Within ML-r²SCAN with HSE06 band edges, H_i in rhombohedral GaInP2 (space group R3m) (in the growth regime where the defect forms most readily) (remark: further charges may be stable) is found to have an energy of formation for net charge 0 with the electron chemical potential at the VBM of 2.32 eV.

Within ML-r2SCAN meta-GGA, CoAgGe (space group P-62m) is found to have a ħω_p (max) of 2.70 eV.

Within ML-r2SCAN meta-GGA, hexagonal Ti3ZnC2 (space group P63/mmc) is found to have an imaginary part of the interband dielectric function at 1 eV of 32.2.

monoclinic Mn6Ge2Ga (space group P2) was studied in ML-r2SCAN meta-GGA, where its bulk modulus equals 80 GPa.

Within ML-r2SCAN meta-GGA, rhombohedral Ca3ZnPdO6 (space group R-3c) (300 K) is found to have a median relaxation time of heat-carrying phonons of 2.54 ps.

Within ML-r²SCAN+rVV10 shifted to the HSE06 gap, CsFeAlH6 (space group P-3m1) is found to have a static electronic birefringence of 0.176.

Within ML-r2SCAN meta-GGA, tetragonal V5Fe10N4Si (space group I4/m) is found to have a saturation magnetisation μ_0M_s of 0.946 T.

Within ML-r2SCAN meta-GGA, orthorhombic Sc6C2OSe3 (space group Pmmn) is found to have a real relative permittivity (n² − k²) at 633 nm of 8.5.

Within ML-r²SCAN+rVV10 shifted to the HSE06 gap, triclinic C12H13N5O2Sc (space group P-1) is found to have a static electronic birefringence of 0.31.

tetragonal DyCo4Sn4Ge2 (space group I-42m) was studied in ML-r2SCAN meta-GGA, where its stiffness coefficient c66 equals 42.9 GPa.

triclinic C15H14F2O4 (space group P-1) was studied in ML-r²SCAN+rVV10 shifted to the HSE06 gap, where its direct optical absorption onset E_onset at 1 μm⁻¹ equals 3.98 eV.

Within ML-r²SCAN+U, monoclinic GaVTe3 (space group P21/c) is found to have an energy of the lowest non-ferromagnetic order relative to the ferromagnetic state of 1 meV per magnetic atom.